Estimated by a model fitted to DFT

formula & symmetry & system & functional & remark & result \\
\hline
scandium(III) oxide (Sc$_2$O$_3$) & Ia-3, no. 206 & Re–vacancy pair moving on the Sc sublattice, bixbyite, net charge -4 & ML-predicted r2SCAN & - & migration barrier 2.94 eV \\
α-Al2O3 & R-3c & Fe on Al's site next to N on O's site & ML-HSE06 & shallow levels aren't counted & (3+/2+) defect level above the top of the valence band 0.92 eV \\
BN & F-43m & interstitial Li next to interstitial Mn & estimated HSE06 & - & E$_{bind}$ (energy cost of separating the pair) for neutral defects 2.33 eV \\
calcium difluoride (CaF$_2$) & Fm-3m, no. 225 & Sc–Nb defect pair (ScCa–NbCa) & ML-HSE06 & - & E$_{bind}$ (energy cost of separating the pair) for (Nb$_{Ca}$–Sc$_{Ca}$)$^{-}$ from Nb$_{Ca}^{-}$ + Sc$_{Ca}^{0}$ 0.84 eV \\
monoclinic HfO2 & P21/c & Nb on Hf's site next to Si on O's site & surrogate HSE06 & - & E$_{bind}$ (energy cost of separating the pair) for E$_F$ at the CBM 0.2 eV \\
β-gallia & C2/m, no. 12 & Mo–Cd defect pair (MoGa–CdGa) & estimated HSE06 & - & E$_{bind}$ (energy cost of separating the pair) for neutral defects 2.73 eV \\
cubic boron monoarsenide & - & Na–C defect pair (NaB–CAs) & ML-estimated HSE06 & - & E$_{bind}$ (energy cost of separating the pair) for (C$_{As}$–Na$_{B}$)$^{2-}$ from C$_{As}^{-}$ + Na$_{B}^{-}$ 0.64 eV \\
3C-SiC & F-43m & Mg on C's site next to Zn on Si's site & ML-HSE06 & - & E$_{bind}$ (energy cost of separating the pair) for neutral defects 3.52 eV \\
elemental silicon-I & - & Pt–Ge defect pair (PtSi–GeSi) & ML-estimated HSE06 & - & E$_{bind}$ (energy cost of separating the pair) for (Ge$_{Si}$–Pt$_{Si}$)$^{-}$ from Ge$_{Si}^{0}$ + Pt$_{Si}^{-}$ 0.01 eV \\
cadmium(II) telluride (CdTe) & F-43m, no. 216 & Ta–vacancy pair moving on the Cd sublattice, zinc-blende, net charge 0 & ML-HSE06 & - & migration barrier 1.55 eV \\
α-quartz silicon(IV) oxide & P3$_2$21, no. 154 & F–Y defect pair (F$_{i}$–Y$_{Si}$) & estimated HSE06 & - & E$_{bind}$ (energy cost of separating the pair) for (Y$_{Si}$–F$_{i}$)$^{-}$ from Y$_{Si}^{-}$ + F$_{i}^{0}$ 1.34 eV \\
titanium(IV) carbide (TiC) & Fm-3m, no. 225 & Nb–vacancy pair moving on the C sublattice, rock-salt & ML-estimated r2SCAN & - & migration barrier 4.99 eV \\
carbon (C) & Fd-3m, no. 227 & interstitial vanadium atom paired with a substitutional O dopant & ML-HSE06 & - & E$_{bind}$ (energy cost of separating the pair) for (O$_{C}$–vanadium$_{i}$)$^{0}$ from O$_{C}^{0}$ + vanadium$_{i}^{0}$ 5.27 eV \\
β-trisilicon tetranitride & - & Sn–Mg defect pair (SnSi–MgSi) & surrogate HSE06 & shallow levels aren't counted & (−/2−) defect level below the bottom of the conduction band 4.22 eV \\
romarchite (tin(II) oxide) & - & Ti–Te defect pair (TiSn–TeO) & ML-predicted HSE06 & shallow levels aren't counted & (+/0) defect level above the top of the valence band 0.11 eV \\
ordered Hf$_{0.5}$Zr$_{0.5}$O$_2$ & Pc, no. 7 & F–In defect pair (F$_{i}$–In$_{Hf}$), alloy with ordered site occupancy & ML-predicted HSE06 & - & E$_{bind}$ (energy cost of separating the pair) for neutral defects 1.01 eV \\
anatase TiO2 & I41/amd & Cl on O's site next to Si on Ti's site & ML-predicted HSE06 & - & E$_{bind}$ (energy cost of separating the pair) for (Cl$_{O}$–Si$_{Ti}$)$^{+}$ from Cl$_{O}^{+}$ + Si$_{Ti}^{0}$ 0.43 eV \\
wurtzite gallium mononitride & P6$_3$mc, no. 186 & Ga–Cl defect pair (Ga$_{i}$–Cl$_{N}$) & ML-predicted HSE06 & - & E$_{bind}$ (energy cost of separating the pair) for E$_F$ at the CBM 0.68 eV \\
wurtzite ZnO & P63mc & As on Zn's site next to interstitial O & ML-estimated HSE06 & shallow levels aren't counted & (3+/2+) defect level below the bottom of the conduction band 1.52 eV \\
zirconium oxide (ZrO$_2$) & P4$_2$/nmc, no. 137 & Sb interstitial migration, tetragonal, singly negative & ML-predicted HSE06 & - & migration barrier 0.91 eV \\
dicopper oxide (Cu$_2$O) & Pn-3m, no. 224 & Cd interstitial migration, cuprite, net charge 0 & ML-HSE06 & - & migration barrier 0.39 eV \\
ceria (cerium(IV) oxide) & Fm-3m, no. 225 & Co–Al defect pair (Co$_{i}$–Al$_{Ce}$) & ML-estimated HSE06 & shallow levels aren't counted & (+/0) defect level above the top of the valence band 2.57 eV \\
LiTaO3 & R3c & H migration by the interstitial mechanism, rhombohedral, charge -1 & ML-estimated r2SCAN & - & migration barrier 0.75 eV \\
cubic yttrium(III) oxide & Ia-3, no. 206 & Li–In defect pair (Li$_{i}$–In$_{Y}$) & surrogate HSE06 & - & E$_{bind}$ (energy cost of separating the pair) for (In$_{Y}$–Li$_{i}$)$^{-}$ from In$_{Y}^{2-}$ + Li$_{i}^{+}$ 1.04 eV \\